ML-r²SCAN gives Au13Pd7Ga2Y2 (space group C2/m) an unscreened plasma frequency of 4.1 eV.